Properties predicted by machine learning:

formula; functional; remark; work of interfacial separation [J/m²]
Fm-3m SrO(100) on Pnma LaYO3(001), fit 2; ML-r²SCAN+rVV10; this method failed a lab check; 0.84